Surrogate-model predictions

When a Ta_{Hf}-Nᵢ pair in ferroelectric orthorhombic hafnium oxide is calculated with ML-estimated HSE, the binding energy (positive if they attract) (Ta_Hf(+1) + N_i(-1) → Ta_Hf–N_i(0)) is 0.52 eV.
We ran ML-predicted HSE on a Ti_{Si}-Cuᵢ pair in 4H-silicon carbide and found that its binding energy (positive if they attract) (Ti_Si(0) + Cu_i(-1) → Ti_Si–Cu_i(-1)) is 0.88 eV.